Ca2IrSb (#160) was studied in ML-r2SCAN+rVV10, where its plasma frequency equals 3.37 eV.
Zr3Rh2AuAl3 (#189) was studied in ML-DFT (r2SCAN), where its plasma frequency equals 3.20 eV.
Nd5Hf3N8 (#166) was studied in ML-DFT (r2SCAN), where its plasma frequency equals 5.24 eV.
Ga2SnBi (#59) was studied in ML-r2SCAN+rVV10, where its plasma frequency equals 7.71 eV.
LuCuGe2 (#63) was studied in ML-DFT (r2SCAN), where its plasma frequency equals 4.14 eV.
Within ML-r2SCAN+rVV10, RbZnTe2 (I-4m2) is found to have a plasma frequency of 3.20 eV.
Within ML-DFT (r2SCAN), La4RuPt (#15) is found to have a plasma frequency of 2.21 eV.
Within ML-DFT (r2SCAN), MgTiAuZn (#216) is found to have a plasma frequency of 4.22 eV.
TiAg6Br2F9 (#12) was studied in ML-DFT (r2SCAN), where its plasma frequency equals 1.13 eV.
YbNiSi2 (#63) was studied in ML-DFT (r2SCAN), where its plasma frequency equals 4.05 eV.
Within ML-r2SCAN+rVV10, MnAsS4 (#10) is found to have a plasma frequency of 1.53 eV.
Rh3Cu2Ga (#123) was studied in ML-DFT (r2SCAN), where its plasma frequency equals 5.71 eV.
Within ML-DFT (r2SCAN), CrPt6Cu (#123) is found to have a plasma frequency of 4.66 eV.
Within ML-DFT (r2SCAN), Sc3Ni9Co (#1) is found to have a plasma frequency of 2.60 eV.
Y5TiAl5RuW (#164) was studied in ML-DFT (r2SCAN), where its plasma frequency equals 2.14 eV.
Au5ZnSb (P4/mmm) was studied in ML-DFT (r2SCAN), where its plasma frequency equals 6.98 eV.